Estimates, from a fitted model

# ML-estimated forbidden gap [electron-volts]; ML-estimated θ_D [kelvin]; ML-estimated thermal conductivity [W/(m K)]; ML-estimated volume per atom V₀ [Å³]; ML-estimated volume modulus [GPa]
KTi0.96Te0.04AsO5: 3.14 439 2.1 14.5 72
In1 Mn1 O5 P1: 3.63 450 3.3 12.1 109
O1 Te1: 2.18 221 4.3 18.9 33.5
Os1 S1 Se1: 1.53 398 13 16.1 194
Zr0.9Sn0.1O2: 5.27 557 4.2 11.6 188
CaCu0.92Ag0.08P: 1.57 398 3.8 18.6 77
SmSrAg0.03Te3Cu0.97 (Pnma): 1.27 184 0.9 30 40.1
Pb3 S4: 1.18 165 0.76 26 29.0
CuH5C2BrN6O: 2.70 280 1.7 11.0 17.9
Cs2 Ge3 Hg1 Te8: 1.10 126 0.44 37 15.5
As2 Ga1 K3: 1.12 195 1.3 32 20.4
Lu0.86Er0.14VO4: 3.71 408 6.6 12.9 143
Na1 S6 Sc1 Te2: 1.74 214 1.1 24 26.5
In1.65Cu0.3Se2.7: 1.16 195 2.2 27 36.3
Al6 Cu3 O26 S4 Sr2: 3.23 477 2.5 12.1 68
Li0.5Ag0.5I: 3.57 114 0.39 32 20.4
Zn0.95Hg0.05Te: 1.97 218 4.5 28 49.2
As3 Mg1 Na1 O9: 5.03 444 3.1 12.5 70
Al0.06Ga0.94N (F-43m): 3.35 631 47 11.5 198
Pd1 Rb2 S15: 1.88 185 1.2 26 12.9
Bi1 In3 S6: 1.57 224 0.9 23 38.7
Mg0.7Cu0.3Al2O4: 3.42 782 8 9.4 195
Cu6 Mo5 Se16: 1.02 200 3.3 22 29.6
ZnSe0.93Te0.07 (F-43m): 2.51 272 7.5 23 63